the Sb(01-12)/monolayer SnS2 contact was studied in ML-r2SCAN+rVV10 with HSE06 band edges (remark: this method failed a lab check), where its electron barrier equals 0.2 eV. orthorhombic TiV2C (titanium vanadium carbide) in No. 63 was studied in ML-r²SCAN, where its estimated band gap equals 0.0 eV. orthorhombic ordered NaLi2Sb0.5As0.5 in No. 25 was studied in ML-r2SCAN+rVV10, where its mean electron effective mass equals 0.3 electron masses. HfSiO4 with a Ta overlayer was studied in ML-r²SCAN (remark: a learned potential made the glass; this method failed a lab check), where its effective work function equals 4.1 eV. Within ML-r²SCAN, the (101) surface of tetragonal BaZnGe (barium zinc germanide) in No. 129 is found to have a work function of 2.5 eV. Within ML-r2SCAN+rVV10, orthorhombic Ca2Si2As in No. 65 is found to have an estimated band gap of 0.0 eV. Within an ML model of a dielectric-dependent hybrid with spin–orbit coupling, the β-(Al0.125Ga0.875)2O3/β-Ga2O3 interface on β-Al1.25Ga0.75O3(010) (remark: this method failed a lab check) is found to have a hole barrier from the first layer into the second of 0.0 eV. Within ML-r²SCAN, tetragonal Ag2UO4 (silver uranium oxide) in No. 139 is found to have an electronic permittivity of 5.5. stannite-type copper magnesium tin selenide was studied in ML-r2SCAN+rVV10, where its shear modulus equals 21 GPa. amorphous Ti0.46La0.27Ge0.27O1.86 was studied in ML-r2SCAN+rVV10 (remark: a learned potential made the glass), where its Young's modulus equals 92 GPa. monoclinic C4H4Br2CuSe8O6 in No. 14 was studied in ML-HSE06, where its estimated band gap equals 2.6 eV. Mg on In's site in InGa3O6 in P-1 (in the growth that favours it most) was studied in ML-r2SCAN with HSE06 band edges (remark: further charges may be stable), where its formation energy with Fermi level in mid gap equals 1.2 eV.